Estimated by a model fitted to DFT

compound; method; remark; result
hexagonal Co(0001) on a BiI3(0001) substrate; ML-predicted r2SCAN+rVV10; this method failed a lab check: work of separation; work of interfacial separation 0.9 J m-2
VIr3(110) on a cubic La(100) substrate; ML-predicted r2SCAN+rVV10; -; work of interfacial separation 4.5 J m-2
RuO2(101) on a BaGeO3(001) substrate; ML-predicted r2SCAN+rVV10; this method failed a lab check: work of separation; work of interfacial separation 1.1 J m-2
CuAl2(110) on a Cs2PtCl6(111) substrate; ML-predicted r2SCAN+rVV10; this method failed a lab check: work of separation; work of interfacial separation 0.7 J m-2
NbP(001) on a Mg2Ge(111) substrate; ML-predicted r2SCAN+rVV10; this method failed a lab check: work of separation; work of interfacial separation 2.1 J m-2
Ti(10-11) on a Pd4Se(110) substrate; ML-predicted r2SCAN+rVV10; -; work of interfacial separation 5.2 J m-2
SrRuO3(100) on a rhombohedral LaAlO3(11-20) substrate; ML-predicted r2SCAN+rVV10; this method failed a lab check: work of separation; work of interfacial separation 3.9 J m-2
NbB(111) on a SrSi6N8(100) substrate; ML-predicted r2SCAN+rVV10; this method failed a lab check: work of separation; work of interfacial separation 2.8 J m-2
TiAl(101) on a Bi2Ir2O7(111) substrate; ML-predicted r2SCAN+rVV10; -; work of interfacial separation 4.3 J m-2
Ta(100) on a CaZn2As2(10-11) substrate; ML-predicted r2SCAN+rVV10; this method failed a lab check: work of separation; work of interfacial separation 2.1 J m-2
Pt(111)–Ti-terminated Ti2AlN(0001) (211 MAX type) interface; ML-predicted r2SCAN+rVV10; this method has passed no lab check, and failed one on pairs that react; work of separation (WoS) 6.6 J m-2
I-42m Cu2CdSiTe4(001) on Fm-3m MgSe(100); ML-predicted r2SCAN+rVV10; -; work of interfacial separation 0.4 J m-2